Surrogate-model predictions

## diamond cubic Si (Fd-3m), P on Si's site next to interstitial vanadium (V, which isn't a vacancy)
estimated HSE06 hybrid DFT results
remark: shallow levels aren't counted
(2+/+) double donor level above the valence band: 0.49 eV

## α-quartz SiO2, interstitial C atom in the first coordination shell of Zr substituting for Si
surrogate HSE06 results
remark: shallow levels aren't counted
0/-1 charge-state transition energy above the VBM: 5.23 eV

## HfO2 (Pca21), vacancy on the O site beside substitutional In on the Hf sublattice
estimated HSE06 results
remark: shallow levels aren't counted
transition level above valence band (-1/-2): 5.45 eV

## monoclinic ZrO2 (P21/c), F on O's site next to interstitial O
ML-estimated HSE06 results
remark: shallow levels aren't counted
(+1/-1) level measured from the valence band maximum: 1.95 eV

## hexagonal La2O3, Ga on the O sublattice next to an empty O lattice site
ML-predicted HSE06 results
remark: shallow levels aren't counted
+3/+2 charge-state transition energy above the VBM: 2.74 eV

## Hf0.5Zr0.5O2 in hafnia's polar orthorhombic form, with Hf and Zr in alternate (001) planes, Al on Zr's site next to Si on Zr's site
ML-predicted HSE06 results
remark: shallow levels aren't counted
(+1/0) level measured from the valence band maximum: 0.89 eV

## 4H-SiC, Au on C's site next to Ge on C's site
surrogate HSE06 results
remark: shallow levels aren't counted
thermodynamic charge transition level (0/-1) from the valence band: 1.56 eV

## wurtzite GaN (P63mc), Ti in place of one Ga atom paired with W substituting for Ga
ML-estimated HSE06 results
remark: shallow levels aren't counted
+4/+3 charge-state transition energy above the VBM: 0.73 eV

## Si2N2O (Cmc21), nearest-neighbor pair of a Na atom at an interstitial site and substitutional Re on the Si sublattice
ML-estimated HSE06 results
remark: shallow levels aren't counted
E(0/-1) − E_VBM: 5.32 eV